ML estimates for materials that may not exist (not simulated directly):

## Cu3Au(111) on a LiGaO2(100) (β-NaFeO2 structure) substrate
ML-r2SCAN+rVV10 with HSE06 band edges results
electron Schottky barrier: 2.05 eV

## RuAl(110) on a BaO(001) (rock salt structure) substrate
ML-r2SCAN+rVV10 with HSE06 band edges results
electron Schottky barrier: 1.17 eV

## CuPd(110) on MgO(001) (rock salt structure)
ML-r2SCAN+rVV10 with HSE06 band edges results
electron Schottky barrier: 3.85 eV

## CoAl(110) on a BiOCl(001) (matlockite structure) substrate
ML-r2SCAN+rVV10 with HSE06 band edges results
electron Schottky barrier: 0.03 eV

## Na(110) on a MgWO4(010) (wolframite structure) substrate
ML-r2SCAN+rVV10 with HSE06 band edges results
electron Schottky barrier: 0.29 eV

## Ir(001) on a Ta3N5(011) (pseudobrookite structure) substrate
ML-r2SCAN+rVV10 with HSE06 band edges results
electron Schottky barrier: 0.54 eV

## Cr(110) on a LiTaO3(10−10) (lithium niobate structure) substrate
ML-r2SCAN+rVV10 with HSE06 band edges results
electron Schottky barrier: 0.82 eV

## Ni(111) on Y2Si2O7(110) (thortveitite structure)
ML-r2SCAN+rVV10 with HSE06 band edges results
electron Schottky barrier: 2.59 eV